Machine-learning estimates for known or invented materials (not first-principles results).

[ML-HSE06 with spin–orbit coupling] In0.375Al0.625As0.375Sb0.625/CdSe heterojunction, pseudomorphic on GaSb(001) (remark: this method failed a lab check): valence band offset (first layer relative to the second layer) = 1.1 eV
[ML-HSE06 with spin–orbit coupling] Si0.4375Ge0.5Sn0.0625/Si0.4375Ge0.46875Sn0.09375 on Ge(001) (remark: this method failed a lab check): valence band offset (first layer relative to the second layer) = 0.0 eV